Properties predicted by machine learning for real and hypothetical materials (not simulated directly).

Au2RhAgAl (P4/mmm) / ML-r2SCAN meta-GGA / shear modulus: 44.8 GPa
Ge2O6Sn (P-31m) / ML-r2SCAN meta-GGA / shear modulus: 133 GPa
Hf15O32Sn (Im-3m) / ML-r2SCAN meta-GGA / shear modulus: 111 GPa
Ca2Mn2(SO4)3 (Pbcn) / ML-r2SCAN+U / shear modulus: 32.7 GPa
AcFeMgO6Ru (P21/c) / ML-r2SCAN meta-GGA / shear modulus: 77 GPa
Al3Au5 (P4/mmm) / ML-r2SCAN meta-GGA / shear modulus: 26.6 GPa
Mn2Te3 (R-3) / ML-r2SCAN meta-GGA / shear modulus: 19.4 GPa
CaNdOP (R-3m) / ML-r2SCAN meta-GGA / shear modulus: 44.6 GPa
GeIn2NiO6 (C2221) / ML-r2SCAN+U / shear modulus: 81 GPa
YCr3Te6 (Fdd2) / ML-r2SCAN+rVV10 / shear modulus: 24.2 GPa
La2MoO11SbTc (P-1) / ML-r2SCAN+U / shear modulus: 34.4 GPa
CuNi9Zr2 (P4/mmm) / ML-DFT (PBEsol) / shear modulus: 84 GPa
Tb2PrCu10AgPd4 (P3) / ML-r2SCAN meta-GGA / shear modulus: 37.7 GPa
Al2In2NiPtTi2 (P-4m2) / ML-r2SCAN meta-GGA / shear modulus: 53 GPa
O14Pb4PtTi3 (R-3m) / ML-r2SCAN meta-GGA / shear modulus: 84 GPa
Ni2Pt2TaTe (P21/m) / ML-r2SCAN+rVV10 / shear modulus: 36.6 GPa